Estimates from a network trained on simulations for known or invented materials

[ML-r²SCAN] rhombohedral Mg2Co3Ag in R-3m, #166: bare Drude plasma energy = 5.65 eV
[ML-r²SCAN] monoclinic Mg3Al2NiPd4Pt5 in C2/m, #12: bare Drude plasma energy = 4.26 eV
[ML-r²SCAN] orthorhombic La12AlP5 in Immm, #71: bare Drude plasma energy = 1.68 eV
[ML-r²SCAN] rhombohedral Sc4Cu2GaSi in R-3m, #166: bare Drude plasma energy = 3.01 eV